# Predictions of a model fitted to DFT for materials that may not exist (not calculations)

Crystal & Symmetry & Functional & Remark & Result \\
\hline
CaMn2O6U & P-1 & ML-r²SCAN+U and HSE06 & - & ε_s 17.0 \\
CuFe2O4Pt & R-3m & ML-r²SCAN+U & - & estimated band gap 0.29 eV \\
largely disordered HfNi on an amorphous ZrO2 substrate & - & ML-DFT-r2SCAN & a learned potential made the glass & unrelaxed interfacial separation energy per unit area 4.53 J/m2 \\
(100)-oriented Zr surface & P4_2/mnm & ML-DFT-PBEsol & - & workfunction 3.43 eV \\